barium lanthanum platinum oxide (BaLa2PtO5) in P4/mbm, F_{O} defect by ML-HSE06 hybrid DFT (remark: further charges may be stable) => transition level ε(+/0) measured from the VBM 2.93 eV
Os(0001) coating on SrF2(111) by ML-r2SCAN+rVV10 with HSE06 band edges => φBn 3.80 eV
VRh3/CdZnTe2(110) Schottky contact by ML-r2SCAN with HSE06 band edges (remark: this method failed a lab check) => φBn 0.56 eV
Fe2O2(MoO4) in C2/c, Fe vacancy by ML-HSE06 hybrid DFT (remark: further charges may be stable) => transition level ε(+/0) measured from the VBM 1.08 eV
K2TiAs4S14 in I-4 by ML-r2SCAN+rVV10 => predicted band-gap energy 1.65 eV
CsTlCdCl6 in P312 by ML-r2SCAN+rVV10 => compression modulus 17.2 GPa
lithium cerium nitride (Li2CeN2) in I4122 by ML-HSE06, on the structure from r2SCAN => high-frequency dielectric constant (HSE06) 7.11
glassy Si-Sr-Ta-O-N (cation ratio Si:Sr:Ta = 46:41:13, N/(N+O) = 0.15) by ML-HSE06 hybrid DFT (remark: a learned potential made the glass) => predicted Eg including tail states 4.38 eV
palladium gold germanide (Pd9Au2Ge) in P4/mmm by ML-r2SCAN meta-GGA => ωp 4.18 eV
Ti3Al(10-10) [P63/mmc] on an YSi(111) [Cmcm] substrate by ML-r2SCAN+rVV10 (remark: this method failed a lab check) => separation work 2.87 J/m2
Tl2GeO5(100) surface in P21/c by an ML model of the study of adsorption in HSE06+D4 (starting from r2SCAN's structures) => CO adsorption energy (HSE06+D4) -0.63 eV
chromium gold telluride (Cr2AuTe6) in P-31m by ML-HSE06 hybrid DFT => predicted band-gap energy 0.00 eV
In(101)/single-layer MoS2 contact by ML-r2SCAN+rVV10 with HSE06 band edges (remark: this method failed a lab check) => φBn 0.24 eV
Ca2Ni3CuP4 in P-4m2 by ML-r2SCAN meta-GGA => heat of formation -0.82 eV/atom
ZnWO4(110) [P2/c] on a NiO(100) [Fm-3m] substrate by ML-r2SCAN+rVV10 (remark: this method failed a lab check) => separation work 0.99 J/m2
GaAs1−xSbx (x = 0.5625)/InP heterojunction, strained to GaSb (001) by ML-HSE06 + spin-orbit coupling (remark: this method failed a lab check) => ΔEc (second layer relative to the first layer) 0.00 eV
ordered Sr0.5Ca0.5OsO3 in Pm-3m by ML-HSE06 hybrid DFT => predicted band-gap energy 0.00 eV
Cu3Ge(100) [Pmmn] on a RbLuSe2(10-14) [R-3m] substrate by ML-r2SCAN+rVV10 (remark: this method failed a lab check) => separation work 0.70 J/m2
Cd3Tc/a-HfO2 interface by ML-r2SCAN meta-GGA (remark: a learned potential made the glass) => work per unit area to separate the interface without relaxation 0.63 J/m2
Li-Ni-Sn compound Li3Ni4Sn2 in P-3m1 by ML-r2SCAN, quasi-harmonic to first order => average linear CTE at 300 K (r2SCAN) 19.5 10⁻⁶/K
Na4Mg3(AsO4)3Br in P-43n by ML-r2SCAN meta-GGA (remark: without LO-TO splitting) => highest Γ-point phonon frequency 895 cm-1
amorphous Sr70Y20Al10 oxide by ML-r2SCAN+rVV10 (remark: a learned potential made the glass) => density (d) 4.46 g cm⁻³
KNaBeP2O7(110) surface in Pmc21 by ML-r2SCAN meta-GGA => surface energy per unit area 0.56 J/m2
La-Ir-Ag-Al compound La2IrAgAl in P21/m by ML-r2SCAN meta-GGA => predicted band-gap energy 0.00 eV
Y-Ni-Al compound Y2Ni3Al9 in Cmcm, (100) surface by ML-r2SCAN meta-GGA => WF 4.20 eV
glassy TiTaSrOx (Ti:Ta:Sr = 53:26:21) by ML-r2SCAN meta-GGA (remark: a learned potential made the glass) => static k value 22.1
chromium tungsten bromide (Cr2WBr8) in P-1 by ML-HSE06 hybrid DFT => predicted band-gap energy 0.96 eV
Ta2V8CoAu3C7(11-2) surface in P2/m by ML-DFT (PBEsol) => WF 4.42 eV
La-Ga-Bi compound LaGaBi2 in P4/mmm by ML-r2SCAN meta-GGA => shear elastic modulus 19.8 GPa
hafnium vanadium iridium carbide (Hf3V3Ir2C2) in P3, (11-20) surface by ML-r2SCAN meta-GGA => surface energy per unit area 2.63 J/m2
Mg-In-Fe-Ir compound Mg20In15Fe2Ir3 in Cm by ML-r2SCAN meta-GGA => compression modulus 57 GPa
sodium beryllium bismuth phosphide (Na9Be3Bi2P3) in Pnma, V_{Na} defect, in the growth limit that most favours this defect by ML-r2SCAN+rVV10 with HSE06 band edges (remark: further charges may be stable) => formation energy (EF = Eg/2) 0.41 eV